# Machine-learning estimates for materials that may not exist (not calculations)

With ML-DFT-HSE06, we obtain for CoBiO2 (space group R3m) an estimated E$_{gap}$ of 0.00 eV.
With ML-DFT-r2SCAN, we obtain for Zn$_3$C$_4$ (space group I$\bar{4}$2d) an ε$_s$ of 15.1.
With ML-r2SCAN+rVV10, we obtain for the Sb(0001)–Zr-terminated orthorhombic perovskite-structured SrZrO$_3$(101) interface (remark: this method failed a lab check) a work of separation W$_{sep}$ of 0.41 J/m2.
Calculations on LiCr(SeO$_3$)$_2$ (space group P3) with ML-r2SCAN+U yield an elastic shear modulus of 32.5 GPa.
Calculations on the Ag(110)/ZnSiAs$_2$(110) interface with ML-r2SCAN+rVV10 with HSE06 band edges (remark: this method failed a lab check) yield an electron injection barrier of 1.12 eV.
Calculations on the point defect Br$_{\mathrm{Se}}$ in Ag$_3$PSe$_4$ (space group Pmn2$_1$) with ML-DD-RSH-CAM (remark: further charges may be stable) yield an E(+/0) - E$_{VBM}$ of 0.94 eV.
Calculations on Li$_{15}$Mg$_3$N$_7$ (space group P3m1) with ML-DFT-r2SCAN yield an E$_f$ of -0.55 eV/atom.
With ML-DFT-r2SCAN, we obtain for a single sulfur impurity atom in beta-W a solution energy relative to the elemental solute of 2.31 eV.
Calculations on the (102) Np$_{15}$Ru$_8$OsPt$_7$Si surface (space group P4/mmm) with ML-DFT-PBEsol yield a specific surface energy of 1.71 J/m2.
With ML-r2SCAN+rVV10, we obtain for the (0001) SiS$_2$ surface (space group P$\bar{3}$m1) an ionization potential of 6.73 eV.
With ML-r2SCAN+rVV10, we obtain for Im-3m Cr(100) on I-42d AgGaS2(101) (remark: this method failed a lab check) a work of separation W$_{sep}$ of 2.02 J/m2.
Calculations on HfTl$_4$C$_4$ (space group P$\bar{3}$m1) with ML-DFT-r2SCAN yield an estimated E$_{gap}$ of 0.00 eV.
Calculations on Nd$_3$Au$_5$O$_{12}$ (space group P$\bar{1}$) with ML-HSE06, on the structure from r2SCAN yield an optical dielectric constant ε$_∞$ calculated with HSE06 of 5.27.
Calculations on Cu$_8$Ag$_8$GePt (space group P4/mmm) with ML-DFT-r2SCAN yield an estimated E$_{gap}$ of 0.00 eV.
Calculations on ZrO$_2$ with a crystalline Ru$_3$Sc overlayer, interfacial oxygen 4.5 nm⁻² with ML-DFT-r2SCAN (remark: a learned potential made the glass; this method failed a lab check) yield an effective work function (EWF) of 4.14 eV.
Calculations on Ca$_2$Cd$_2$As$_2$Se (space group R$\bar{3}$m) with ML-DFT-r2SCAN yield an elastic shear modulus of 34.1 GPa.